Approximate values from a learned model for real and hypothetical materials.

Formula; Space group; Functional; SOC-corrected formation energy [eV/atom]
Ca8SiBi5; I-4; ML-r2SCAN+rVV10; -0.93
zirconium tantalum niobium silicide (Zr2TaNbSi2); No. 71; ML-r2SCAN; -0.73
intermetallic Yb2Cu2In; No. 127; ML-r2SCAN; -0.37
LaSbSe; No. 44; ML-r2SCAN+rVV10; -1.74
Ca2InAu; Pmm2; ML-r2SCAN; -0.67
intermetallic Zr2CoSn2; No. 12; ML-r2SCAN; -0.41
scandium aluminum tin telluride (Sc3Al2Sn3Te); No. 3; ML-r2SCAN; -0.58
Mn2Cu2Po2Pd; No. 156; ML-r2SCAN; -0.06
TbLiTeSe; No. 35; ML-r2SCAN+rVV10; -1.68
Rb2CdSiSe4; No. 121; ML-r2SCAN+rVV10; -1.04
intermetallic BaPt4Ga2Al; No. 166; ML-r2SCAN; -0.83
palladium rhodium sulfide (PdRh2S6); No. 129; ML-r2SCAN+rVV10; -0.38
intermetallic LiYbSn; No. 187; ML-r2SCAN; -0.67
BaCaScAgSn2Pd2; No. 156; ML-r2SCAN; -0.73
Ca3Hf3USeO4; P-6; ML-r2SCAN; -2.28
indium chloride (InCl3); No. 12; ML-r2SCAN+rVV10; -1.44